Machine-learning estimates (not first-principles results).

Within ML-r2SCAN with HSE06 band edges, Pd3B/SiGe(001) (remark: this method failed a lab check) is found to have an electron barrier of 0.74 eV.
Interstitial fluorine (F_{i}) in NaLiTcF6 (P-31c, #163) was studied in ML-r2SCAN with HSE06 band edges (remark: further charges may be stable), where its transition level above valence band (+1/0) equals 0.98 eV.
Ba2AlNi (Amm2, #38) was studied in ML-r²SCAN, where its shear modulus equals 7.2 GPa.
A (312)-oriented surface of Ca5Ag4Sn (P4/mmm, #123) was studied in ML-r²SCAN, where its surface energy equals 0.71 J/m2.
Within ML-r2SCAN+rVV10 with HSE06 band edges, a film of Sb(0001) on NaF(100) (remark: this method failed a lab check) is found to have an electron barrier of 4.58 eV.
Zr3Ni2AuZn3 (P2221, #17) was studied in ML-r²SCAN, where its energy of formation equals -0.45 eV/atom.
Ni2Pd6Ag (I4/mmm) was studied in ML-r²SCAN, where its shear modulus equals 58 GPa.
Within ML-r²SCAN, a-Au–Ni–P (46 at.% Au, 39 at.% Ni and 15 at.% P) (remark: a learned potential made the glass) is found to have a density of 13.33 g/cm³.
A hydrogen interstitial (H_{i}) in Ag2GeTe2Se (Cmc21, #36) was studied in an ML model of the study of a defect (r2SCAN+rVV10, against HSE06's band edges) (remark: further charges may be stable), where its defect's formation energy in mid-gap, under the growth that favours it equals 1.33 eV.
Within ML-r²SCAN, a (0001)-oriented surface of BaPdPtO6 (P312, #149) is found to have an ionization energy of 3.49 eV.
PbZr0.5Ge0.5O3/BaSnO3 on KTaO3(001) was studied in an ML model of a dielectric-dependent hybrid + spin-orbit coupling (remark: this method failed a lab check), where its electron barrier from the first layer into the second equals -0.90 eV.
Within ML-r²SCAN, amorphous S97Ta3 oxynitride with 8% N (remark: a learned potential made the glass) is found to have an estimated gap with tail states of 3.40 eV.
Within ML-r2SCAN+rVV10 with HSE06 band edges, a film of RhSi(110) on XeF2(101) (remark: this method failed a lab check) is found to have an electron barrier of 1.18 eV.
A (001)-oriented surface of ScTe4 (P1, #1) was studied in ML-r²SCAN, where its surface energy equals 0.07 J/m2.
Within ML-HSE06 + spin-orbit coupling, the ZnTe/AlP1−xSbx (x = 0.75) heterojunction, (001) orientation, at the in-plane lattice constant of InAs (remark: this method failed a lab check) is found to have an electron barrier from the first layer into the second of -0.43 eV.
a cubic GeTe(100)/MoSe2(0001) junction, coincidence cell 2 was studied in ML-r2SCAN+rVV10 (remark: this method failed a lab check), where its work of separation equals 0.36 J/m².
Within ML-RPBE, the (311) surface of FeCo5Ga2 (Fd-3m) is found to have an adsorption energy of C by RPBE of 1.53 eV.
Within ML-HSE06, Sn2CrInS5 (Cmc21, #36) is found to have an estimated band gap of 1.24 eV.
Hf9Mg28Nb3Ru8 (Cmmm, #65) was studied in ML-r²SCAN, where its energy of formation equals -0.15 eV/atom.
melt-quenched amorphous Si–Sb–Se (12 at.% Si, 23 at.% Sb and 65 at.% Se) was studied in ML-r²SCAN (remark: a learned potential made the glass), where its static dielectric constant equals 15.0.
amorphous La52Si48 oxide was studied in ML-r²SCAN (remark: a learned potential made the glass), where its static dielectric constant equals 14.6.
the BaxPb1−xHfO3 (x = 0.5)/LaScO3 heterojunction, (001) orientation, at the in-plane lattice constant of BaSn0.5Ge0.5O3 was studied in an ML model of a dielectric-dependent hybrid + spin-orbit coupling (remark: this method failed a lab check), where its electron barrier from the first layer into the second equals 1.65 eV.
β-Al1.25In0.25Ga0.5O3/β-Al0.5In0.25Ga1.25O3 on β-Ga2O3(−201) was studied in an ML model of a dielectric-dependent hybrid + spin-orbit coupling (remark: this method failed a lab check), where its electron barrier from the first layer into the second equals -0.49 eV.
Sr6Ca5 (Immm, #71) was studied in ML-r²SCAN, where its plasma frequency equals 1.98 eV.
the InAs/In0.75Ga0.25As0.8125P0.1875 heterojunction, (001) orientation, at the in-plane lattice constant of InP was studied in ML-HSE06 + spin-orbit coupling (remark: this method failed a lab check), where its electron barrier from the first layer into the second equals 0.14 eV.
Within an ML model of a dielectric-dependent hybrid + spin-orbit coupling, SrZrO3/KNbO3 on SrTiO3(001) (remark: this method failed a lab check) is found to have an electron barrier from the first layer into the second of -2.63 eV.
Th3Cu5Si9Ni10 (Pnma, #62) was studied in ML-HSE06, where its estimated band gap equals 0.00 eV.
Within ML-r2SCAN+rVV10 with HSE06 band edges, Fd-3m Bi2Ru2O7(111) on P63/mmc InSe(0001) (remark: this method failed a lab check) is found to have an electron barrier of -0.30 eV.
InGa9Cu6Au8 (C2) was studied in ML-r²SCAN, where its plasma frequency equals 5.26 eV.
amorphous Zr91Cu9 oxide was studied in ML-r²SCAN (remark: a learned potential made the glass), where its static dielectric constant equals 23.8.
Within ML-HSE06 + spin-orbit coupling, the AlAs1−xSbx (x = 0.5)/AlP heterojunction, (110) orientation, at the in-plane lattice constant of InP (remark: this method failed a lab check) is found to have an electron barrier from the first layer into the second of -0.51 eV.
Zn2Ga3Si2N7 (P-1, #2) was studied in ML-r²SCAN (remark: without LO-TO splitting), where its top optical phonon equals 874 cm-1.